ML estimates.

ML-r2SCAN gives Ni3Yb in R-3m, rhombohedral an interband imaginary permittivity ε″ at 0.5 eV of 93.
ML-r2SCAN gives WPt2 in Pnma a stiffness coefficient c12 of 221 GPa.
ML-r2SCAN predicts that Ag2Nb3NaO9 in P2_1, monoclinic has a maximum thickness-shear electromechanical coupling coefficient k² of 26.2 %.
ML-HSE06 gives In2Ba3N4 in Pnna, orthorhombic a density of 6.28 g/cc.
ML-r2SCAN+rVV10 predicts that the Ti2AlC(0001) (P6_3/mmc)/Lu2O3(110) (Ia-3) interface has a minimum interfacial distance of 1.99 Å.
ML-r2SCAN+rVV10 with HSE06 band edges gives the CuSe2(010) (Pnnm)/Sr3P2O8(0001) (R-3m) interface (remark: this method failed a lab check) a p-SBH of 1.20 eV.
ML-r2SCAN+U and HSE06 gives Cu5TaO6 in C2/c an absolute infrared intensity of the most intense band of 1730 km/mol.
ML-r2SCAN predicts that NbScHo2B4 in P-3m1, trigonal has a longitudinal wave velocity of 5.78 km/s.
ML-r2SCAN gives Ti3Fe4SbRu2Rh20 in P4_2/nnm, tetragonal a density of states at the Fermi level of 0.69 per eV per atom.
ML-r2SCAN gives MgCo2Se4 in Fd-3m a r2SCAN band gap without spin-orbit coupling of 0.62 eV.
ML-r2SCAN with HSE06 band edges gives interstitial H in Er3CuSnS7 in P63 (in the growth that favours it most) (remark: further charges may be stable) a formation energy E_f of the defect with charge +1 for a Fermi level at the top of the valence band of 0.28 eV.
ML-r2SCAN gives AlRbGeO4 in P31c, trigonal a Debye characteristic temperature from the first moment of the phonon spectrum of 755 K.